Neural-network predictions for possibly hypothetical materials (not first-principles results)

Crystal	Symmetry	Method	Interband ε2 (2 eV)
orthorhombic CoPd2Al2	Cmmm	ML-r²SCAN	12.7
ScY2P3	Immm	ML-r2SCAN+rVV10	11.3
triclinic Mg2Zn5Sb2	P-1	ML-r²SCAN	33.4
trigonal LaMgZn2Ga2	P-3m1	ML-r²SCAN	25.6
tetragonal TaRuCo2	I-4m2	ML-r²SCAN	29.9
Tl5Sn2	C2/c	ML-r²SCAN	24.0
Ni2Au8Ge	C2/m	ML-r²SCAN	18.1
orthorhombic Tb3Al5	Cmcm	ML-r²SCAN	17.0
monoclinic Pd2Ga2Sb	Pm	ML-r²SCAN	24.1
tetragonal Al9Ga3Ni2Rh2	P4/mmm	ML-r²SCAN	18.5
monoclinic LaIr2GaIn	Cm	ML-r²SCAN	20.7
tetragonal MnAu4Al2	I4/mmm	ML-r²SCAN	17.4